Estimated by a model fitted to DFT

MnPd(110)/GeSe(001) junction | ML-estimated r²SCAN+rVV10 (remark: this method failed a lab check: work of separation) | work per unit area to separate the interface into two free surfaces: 1.53 J m⁻²
Be(0001) in contact with NiSi2(111) | ML-estimated r²SCAN+rVV10 (remark: this method has passed no lab check, and failed one on pairs that react) | reversible work per unit area to separate the interface into two free surfaces: 2.1 J m⁻²
P63/mcm Ta5N6(10-10) on I41md TaP(001) | ML-estimated r²SCAN+rVV10 | work per unit area to separate the interface into two free surfaces: 4.39 J m⁻²
Ru4Si3(010)/SnWO4(010) junction | ML-estimated r²SCAN+rVV10 (remark: this method failed a lab check: work of separation) | work per unit area to separate the interface into two free surfaces: 1.03 J m⁻²
TaS2(0001)/TaC(100) junction | ML-estimated r²SCAN+rVV10 | work per unit area to separate the interface into two free surfaces: 1.17 J m⁻²
NbIr3(110)/AlB2-type YSi2(10-11) junction | ML-estimated r²SCAN+rVV10 | work per unit area to separate the interface into two free surfaces: 4.29 J m⁻²
I4/m Hf5Te4(110) on P63/mmc Ti2AlN(0001) | ML-estimated r²SCAN+rVV10 | work per unit area to separate the interface into two free surfaces: 2.57 J m⁻²
Fd-3m YPt2(110) on P3121 Te(10-10) | ML-estimated r²SCAN+rVV10 (remark: this method failed a lab check: work of separation) | work per unit area to separate the interface into two free surfaces: 1.91 J m⁻²
SiTe2(01-11)/ZrC(100) junction | ML-estimated r²SCAN+rVV10 | work per unit area to separate the interface into two free surfaces: 1.15 J m⁻²
TmTl(111)/Cu2O(111) junction | ML-estimated r²SCAN+rVV10 (remark: this method failed a lab check: work of separation) | work per unit area to separate the interface into two free surfaces: 2.78 J m⁻²
Pm-3m CoAl(110) on Fm-3m Ac(111) | ML-estimated r²SCAN+rVV10 | work per unit area to separate the interface into two free surfaces: 2.66 J m⁻²
Ti2C(111)/Ag3Sn(100) junction | ML-estimated r²SCAN+rVV10 | work per unit area to separate the interface into two free surfaces: 3.52 J m⁻²
Ge(110)/AgCl(100) junction | ML-estimated r²SCAN+rVV10 | work per unit area to separate the interface into two free surfaces: 0.84 J m⁻²
FeCo(110)/GdNbO4(110) junction | ML-estimated r²SCAN+rVV10 (remark: this method failed a lab check: work of separation) | work per unit area to separate the interface into two free surfaces: 1.24 J m⁻²
Ni(111) in contact with PtSi(111) | ML-estimated r²SCAN+rVV10 (remark: this method has passed no lab check, and failed one on pairs that react) | reversible work per unit area to separate the interface into two free surfaces: 3.53 J m⁻²
PrH2(111)/CaMg2Bi2(0001) junction | ML-estimated r²SCAN+rVV10 (remark: this method failed a lab check: work of separation) | work per unit area to separate the interface into two free surfaces: 0.87 J m⁻²
CuAl2(110)/MoSi2(101) junction | ML-estimated r²SCAN+rVV10 | work per unit area to separate the interface into two free surfaces: 2.96 J m⁻²
Pbam Y4C5(010) on R-3c Ni3C(10-14) | ML-estimated r²SCAN+rVV10 | work per unit area to separate the interface into two free surfaces: 3.56 J m⁻²
Ni(110)/Pd3Sn(111) junction | ML-estimated r²SCAN+rVV10 | work per unit area to separate the interface into two free surfaces: 3.49 J m⁻²
Pnma Pt2Ge3(001) on P63mc CdS(10-10) | ML-estimated r²SCAN+rVV10 (remark: this method failed a lab check: work of separation) | work per unit area to separate the interface into two free surfaces: 0.94 J m⁻²
Pd4S(100)/LaZn(110) junction | ML-estimated r²SCAN+rVV10 | work per unit area to separate the interface into two free surfaces: 3.53 J m⁻²
Pm-3m PrCd(110) on I-42d CaGeN2(110) | ML-estimated r²SCAN+rVV10 (remark: this method failed a lab check: work of separation) | work per unit area to separate the interface into two free surfaces: 2.09 J m⁻²
Cr3Si(111)/Ti2C(111) junction | ML-estimated r²SCAN+rVV10 | work per unit area to separate the interface into two free surfaces: 5.96 J m⁻²
FeAs2(101)/ZrCoBi(100) junction | ML-estimated r²SCAN+rVV10 | work per unit area to separate the interface into two free surfaces: 2.75 J m⁻²